# Machine-learning estimates for materials that may not exist (not simulated directly)

amorphous Ta62Ag28Te10 by ML-r2SCAN+rVV10 (remark: a learned potential made the glass) => mass density (ρ) 13.5 g/cm^3
amorphous As₃₆Ge₂₂Te₄₂ by ML-r2SCAN+rVV10 (remark: a learned potential made the glass) => mass density (ρ) 5.2 g/cm^3
KCs2VSe4 [I-42m] by ML-hybrid DFT (HSE06) => predicted Eg 2.1 eV
monoclinic F5 Mn1 Rb1 [P2₁/c, monoclinic] by ML-r2SCAN+U => predicted Eg 2.7 eV
crystalline W₃NiN₄–amorphous HfO₂ interface, interfacial oxygen 7 nm⁻² by ML-DFT (r2SCAN) (remark: a learned potential made the glass) => work of adhesion Wad for rigid separation 3.7 J m-2
monoclinic Li1 Na2 Se6 Y3 [C2/m, monoclinic] by ML-DFT (r2SCAN) => K0 42 GPa
SrSe2 [C2/c] by ML-r2SCAN+rVV10 => hole effective mass 0.9 m_0
Cs₂Se₃(110) (Cmc2₁)/CaMg₂Sb₂(0001) (P3̄m1) by ML-r2SCAN+rVV10 with HSE06 band edges => valence-band offset (film minus the substrate) -1.3 eV
hexagonal Al1 Te2 Ti6 [P6̄2m, hexagonal] by ML-PBEsol + SOC => room-temperature resistivity 130 μΩ cm
orthorhombic Rh3 Ta5 [Cmmm, orthorhombic] by ML-DFT (r2SCAN) => predicted Eg 0.0 eV
monoclinic Ca1 Ge1 O5 Sn1 [C2/c, monoclinic] by ML-hybrid DFT (HSE06) => ion-clamped dielectric constant 3.3
hexagonal Mg1 O3 Si1(101̄3) surface [P6₃/mmc, hexagonal] by ML-DFT (r2SCAN) => surface energy 1.0 J m-2
tetragonal Ir1 Pd1 Rh1 [I4mm, tetragonal] by ML-DFT (r2SCAN) => plasma frequency ωp 7.0 eV
monoclinic Ge1 S3 Si1 [Pm, monoclinic] by ML-r2SCAN and r2SCAN+rVV10 => ion-clamped dielectric constant 5.8
cubic As1 Be3 N1 [Pm3̄m, cubic], neutral Va(N), N-rich by ML-DFT (r2SCAN) => ΔEf 4.3 eV
monoclinic Ce1 N5 Sc1 Th3 [Cm, monoclinic] by ML-DFT-PBEsol => heat of formation -1.6 eV/atom